crystal	symmetry	system	theory	remark	result
HfZr2NiRh2V3 (0 1 0) surface	Amm2	-	ML-r²SCAN	-	surface formation energy 2.2 J/m2
Y21Sc3Ga2Ni12	P2/m	-	ML-r²SCAN	-	predicted electronic band gap 0.0 eV
ScF3	Pm-3m	at 300 K	ML-r²SCAN	-	monoisotopic lattice thermal conductivity 6 W/mK
La0.43Mg0.32Sc0.25O1.34 glass	-	-	ML-r2SCAN with HSE06's shift	a learned potential made the glass; this method failed a lab check	predicted Tauc gap 5.2 eV
Zn8SSe7	F-43m	-	ML-r²SCAN	-	clamped-ion dielectric permittivity ε(∞) 6.3
EuZnB5O10	P2_1/c	-	ML-r²SCAN	-	electron effective mass 27 m_e
Rb2Pb2Ti2O7	P-3m1	-	ML-HSE	-	clamped-ion dielectric permittivity ε(∞) 3.5
Pb(111)/LaGaO3(120) interface	-	-	ML-r2SCAN+rVV10 with HSE06 band edges	-	n-type Schottky barrier height 2.1 eV